Approximate values from a learned model for materials that may not exist:

ML-r2SCAN meta-GGA run on Al12Fe7Pt5Rh3 in Pm finished: vibrational free energy (1000 K) = -329 meV/atom
ML-r2SCAN meta-GGA run on As2CoTi6 in P-62m finished: vibrational free energy (1000 K) = -321 meV/atom
ML-r2SCAN meta-GGA run on PrRh2Zn4 in P42/mnm finished: vibrational free energy (1000 K) = -450 meV/atom
ML-r2SCAN meta-GGA run on O6SnSr2Zr in P21/c finished: vibrational free energy (1000 K) = -256 meV/atom
ML-r2SCAN+rVV10 run on PSbSr2Zn in P21/m finished: vibrational free energy (1000 K) = -458 meV/atom
ML-r2SCAN meta-GGA run on GeLaO6Sb in P-31c finished: vibrational free energy (1000 K) = -204 meV/atom
ML-r2SCAN+U run on O4Ru2Sr in Cmmm finished: vibrational free energy (1000 K) = -230 meV/atom
ML-r2SCAN meta-GGA run on AsCo14Ga8Ge7Ir2 in Cm finished: vibrational free energy (1000 K) = -360 meV/atom
ML-r2SCAN+rVV10 run on Ca6O17Ru4Si2Te3 in P4/nmm finished: vibrational free energy (1000 K) = -232 meV/atom
ML-r2SCAN+rVV10 run on ClErI in R-3m finished: vibrational free energy (1000 K) = -477 meV/atom
ML-r2SCAN+rVV10 run on AuNaO in I4/mmm finished: vibrational free energy (1000 K) = -347 meV/atom
ML-r2SCAN+rVV10 run on AgMnInTe3 in Cm finished: vibrational free energy (1000 K) = -529 meV/atom
ML-r2SCAN+rVV10 run on Fr2LiNbS4 in P-1 finished: vibrational free energy (1000 K) = -440 meV/atom
ML-r2SCAN meta-GGA run on CoMnSiTi in F-43m finished: vibrational free energy (1000 K) = -236 meV/atom
ML-r2SCAN+rVV10 run on Ba3S2Se in P-3m1 finished: vibrational free energy (1000 K) = -475 meV/atom
ML-r2SCAN meta-GGA run on CaLi4N2 in I41/amd finished: vibrational free energy (1000 K) = -178 meV/atom
ML-r2SCAN+rVV10 run on TlBiTe2 in R-3m finished: vibrational free energy (1000 K) = -617 meV/atom
ML-r2SCAN meta-GGA run on N2Sc4Se3 in C2/m finished: vibrational free energy (1000 K) = -301 meV/atom
ML-r2SCAN meta-GGA run on CGdIr3 in Pm-3m finished: vibrational free energy (1000 K) = -411 meV/atom
ML-r2SCAN meta-GGA run on Ag3F7Pd in Cm finished: vibrational free energy (1000 K) = -378 meV/atom
ML-r2SCAN+U+rVV10 run on K3LiMnCl6 in R-3c finished: vibrational free energy (1000 K) = -424 meV/atom
ML-r2SCAN meta-GGA run on GeMnNi6 in C2/m finished: vibrational free energy (1000 K) = -334 meV/atom
ML-r2SCAN meta-GGA run on InGaHfF6 in R3 finished: vibrational free energy (1000 K) = -406 meV/atom
ML-r2SCAN meta-GGA run on MgZnSn2O6 in C2/c finished: vibrational free energy (1000 K) = -219 meV/atom